Calculated results with some random noise added

Task: estimate the approximate DFT-HSE06 result for Bi_Si–Te_Si in diamond cubic Si (space group Fd-3m).
Answer: transition level (3+/+) below E_c 1.09 eV

Task: estimate the approximate DFT-HSE06 result for the Si_Zr defect in monoclinic ZrO2 (space group P2_1/c).
Answer: donor level (+/0) below E_c 4.4 eV

Task: estimate the approximate DFT-HSE06 result for Sr on Hf's site next to W on Hf's site in monoclinic HfO2 (space group P21/c).
Answer: acceptor level (0/-) below E_c 2.29 eV

Task: estimate the approximate DFT-HSE06 result for Hf_Ga–Vac_Ga in beta-Ga2O3 (remark: Hf_Ga–v_Ga can rearrange into a lower defect).
Answer: transition level (0/2-) below E_c 2.32 eV

Task: estimate the approximate DFT-HSE06 result for C vacancy in 4H-SiC (space group P63mc).
Answer: acceptor level (0/-) below E_c 0.9 eV

Q: What does approximate DFT-HSE06 give for Sn on Ga's site next to a vacancy of Ga in zinc-blende GaAs (space group F-43m) (remark: Sn_Ga–v_Ga can rearrange into a lower defect)?
A: The acceptor level (0/-) below E_c is 0.78 eV.